Zn4Cd4Br3F3 (space group P-31m)
functional: ML-r2SCAN
ρ0λ along the best axis: 26.6 ×10⁻¹⁶ Ω m²

hexagonal ZnTi4GeN2 (space group P-6m2, #187)
functional: ML-r2SCAN
ρ0λ along the best axis: 14.0 ×10⁻¹⁶ Ω m²

NbMn2Co (space group P4/mmm)
functional: ML-r2SCAN
ρ0λ along the best axis: 14.7 ×10⁻¹⁶ Ω m²

tetragonal PdRuHo2 (space group P4/mmm, #123)
functional: ML-r2SCAN
ρ0λ along the best axis: 17.0 ×10⁻¹⁶ Ω m²

tetragonal Ni4Pt4Pd (space group I4/mmm, #139)
functional: ML-r2SCAN
ρ0λ along the best axis: 7.2 ×10⁻¹⁶ Ω m²

triclinic PdCo7N4 (space group P-1, #2)
functional: ML-r2SCAN
ρ0λ along the best axis: 22.5 ×10⁻¹⁶ Ω m²

orthorhombic RhNi2Sc6 (space group Immm, #71)
functional: ML-r2SCAN
ρ0λ along the best axis: 23.4 ×10⁻¹⁶ Ω m²

rhombohedral Pd3La2Si (space group R-3m, #166)
functional: ML-r2SCAN
ρ0λ along the best axis: 13.0 ×10⁻¹⁶ Ω m²

tetragonal Ga4RuPd (space group I41/amd, #141)
functional: ML-r2SCAN
ρ0λ along the best axis: 10.2 ×10⁻¹⁶ Ω m²

orthorhombic GaNiZr (space group Pnma, #62)
functional: ML-r2SCAN
ρ0λ along the best axis: 10.0 ×10⁻¹⁶ Ω m²

rhombohedral Zn5O4 (space group R-3m, #166)
functional: ML-r2SCAN
ρ0λ along the best axis: 32.8 ×10⁻¹⁶ Ω m²

orthorhombic NiAs2 (space group Pnnm, #58)
functional: ML-r2SCAN
ρ0λ along the best axis: 12.9 ×10⁻¹⁶ Ω m²